{"compound": "hexagonal AlCr2NbC2", "space_group": "P6_3/mmc", "method": "ML-DFT (r2SCAN)", "elastic constant C12 [GPa]": 86}
{"compound": "monoclinic NbCoCa2O6", "space_group": "P2_1/c", "method": "ML-r2SCAN+U", "maximum phonon gap [1/cm]": 108}
{"compound": "Cu3OF5", "space_group": "C2/m", "method": "ML-r2SCAN+U and HSE06", "infrared intensity IIR of the strongest IR-active phonon [km/mol]": 447}
{"compound": "triclinic MoSc2Sr3O9", "space_group": "P-1", "method": "ML-r2SCAN shifted to the HSE06 gap", "refractive index for 589 nm light polarised parallel to the c-axis": 2.2}